ML-DFT (r2SCAN) predicts that I2OSb in Fddd, no. 70 has an optical dielectric constant calculated with r2SCAN of 8.

ML-hybrid DFT (HSE06) predicts that Au2Bi2Cs3Na in Pm, no. 6 has a predicted band gap Eg of 1.2 eV.

ML-DFT (r2SCAN) predicts that a neutral Pb vacancy in CsRbPbSi in I41/a (Pb-rich) has a defect formation energy of 1.7 eV.

ML-DFT (r2SCAN) predicts that AlCd2NaS4 in P-1, no. 2 has a predicted band gap Eg of 2.6 eV.

ML-PBEsol + SOC predicts that BHf4Se3 in Pmc2_1, no. 26 has a bulk resistivity at room temperature of 36 μΩ cm.

ML-DFT (r2SCAN) gives a neutral Nb vacancy in Sr4Nb14O23 in Cmmm (Nb-rich) a defect formation energy of 2.1 eV.

an ML model of a learned potential gives Ga17As21Sb14Se48 glass (at.%) a mass density of 4.9 g cm⁻³.

ML-r2SCAN+rVV10 with HSE06 band edges predicts that CoSi2(111)/ML SnSe (remark: this method failed a lab check) has a Schottky barrier Φn of 1.0 eV.

ML-DFT (r2SCAN) predicts that the WRh3/AlGaN2(000-1) interface has an interfacial energy of 1.9 J/m2.

ML-DFT (r2SCAN) predicts that C and Pt on each other's sites in Pt3C in Pnma (charge: 0) has a swap energy ΔE_swap for two nearby atoms of 4.8 eV.

ML-DFT (r2SCAN) gives Si57N43 glass (2.279 g/cm3) (remark: a learned potential made the glass) a static relative permittivity of 10.

ML-DFT (r2SCAN) gives FeLa3Rh8 in R-3m, no. 166 a modulus of rigidity (G) of 41 GPa.

ML-HSE06 + SOC gives the GaAs/GaAs1−xPx (x = 0.125) heterojunction, (001) orientation, at the in-plane lattice constant of InP (remark: this method failed a lab check) a valence band step from GaAs0.875P0.125 to GaAs of 0.0 eV.

ML-DD-RSH-CAM predicts that Sb incorporated on the Te sublattice (SbTe) in marcasite-type osmium ditelluride (remark: further charges may be stable) has an ε(1-/0) − Ev of 0.0 eV.

ML-r2SCAN+rVV10 with HSE06 band edges gives a film of cubic LaPb3(110) on trigonal SrGeTeO6(0001) (remark: this method failed a lab check) a Schottky barrier Φn of 0.3 eV.

ML-r2SCAN+rVV10 predicts that BaLiSb in P6_3/mmc, no. 194 (remark: without LO-TO splitting) has a highest optical phonon frequency at Γ of 345 cm^-1.

ML-DFT (r2SCAN) predicts that In and Ag on each other's sites in AgIn3Ti4 in I4/mmm, no. 139 (charge: 0) has a swap energy ΔE_swap for two nearby atoms of 0.1 eV.

ML-DFT (r2SCAN) predicts that the Os3Ru–Al2O3 interface (remark: a learned potential made the glass) has a W_sep (unrelaxed) of 1.7 J/m2.

ML-RPBE gives the (103) surface plane of Cr3Pt4 in I4/mmm, no. 139 a RPBE adsorption energy of OH of -0.9 eV.

ML-r2SCAN+U predicts that As2O8W in Pbca, no. 61 has a predicted band gap Eg of 3.0 eV.

ML-DFT (r2SCAN) gives Y in Al at 650 K a grain boundary segregation free energy of -0.9 eV.

ML-r2SCAN+rVV10 with HSE06 band edges predicts that a film of B2 HoMg(111) on ferroelectric orthorhombic HfO2(100), fit 2 (remark: this method failed a lab check; 4f levels left out) has a Schottky barrier Φn of 1.2 eV.

ML-DFT (r2SCAN) gives the CdLa–HfO2 interface (remark: a learned potential made the glass) a W_sep (unrelaxed) of 2.7 J/m2.

ML-DFT (r2SCAN) predicts that K3Y2TlSe3O3 in Fddd (at 300 K) has a κL (isotopically pure) of 1.6 W/m·K.